1. Ni5PdAl2 (P4/mmm), (100) surface: ML-r2SCAN surface energy γ 2.24 J/m2
2. CuSr₂F₆ (P4₂/mnm): ML-r2SCAN and HSE06 static k value 6.7
3. CaMgB₂P₂O₁₀ (P1̄): ML-r2SCAN static k value 8.0
4. LiZn3 (Pm-3m): ML-r2SCAN predicted electronic band gap 0.00 eV